Approximate values: calculated results with some random noise added.

The upper bound on the 3D migration barrier obtained with approximate r2SCAN for migration of the Ar interstitial in α-quartz SiO₂ (P3₂21, no. 154, q=0) is about 1.1 eV.
With approximate r2SCAN, the upper bound on the 3D migration barrier for migration of the Mn interstitial in monoclinic ZrO₂ (P2₁/c, no. 14, q=+2, unpaired electrons: 3) (remark: If the spin changes on the way, to 5 unpaired electrons, the barrier in r2SCAN could be as low as 2.84 eV; If the spin changes on the way, to 5 unpaired electrons, the barrier in HSE06 could be as low as 2.46 eV) is about 3.70 eV.
If approximate r2SCAN is used for migration of the Ta interstitial in zircon-type ZrSiO₄ (I4₁/amd, no. 141, q=+5), the resulting upper bound on the 3D migration barrier is about 2.51 eV.
Note that the approximate r2SCAN+rVV10 unrelaxed work of adhesion for monolayer MoSSe (Se side down) on Nb(110) is 1.88 J/m2.
For VSi₂ on a Si (110) substrate, with B segregated at the interface (remark: this method failed its lab check), the n-type Schottky barrier height expected from approximate r2SCAN with HSE06 band edges is 1.1 eV.
For a system consisting of a bilayer with PtSe₂ on top of arsenene, the approximate r2SCAN+rVV10 with HSE06 band edges CBO (top layer relative to the bottom layer) is -0.76 eV.
Approximate r2SCAN partitioning energy (bulk In₀.₅Ga₀.₅P minus bulk GaAs) for C in place of As or P at the interface of In0.5Ga0.5P on GaAs(001) (1.56×10¹⁴ per cm²): about 0.2 eV.
We report the approximate HSE06 3D migration barrier for vacancy-mediated S diffusion on the O sublattice in magnesium oxide MgO (q=+2) as 2.12 eV.
What does approximate r2SCAN+rVV10 with HSE06 band edges give for the VBO (film relative to the substrate) of tetragonal KGa₃ (112)/cubic MgO (100)? about 3.4 eV.
Method: approximate r2SCAN; property: lowest energy found at a separation of 4.24 Å relative to the nearest-neighbor pair (charge state -2); structure: the (Ga_Hf–N_O) defect complex in ordered Hf₀.₅Zr₀.₅O₂ (Pc, no. 7, ordered mixed crystal); value: about 0.30 eV.
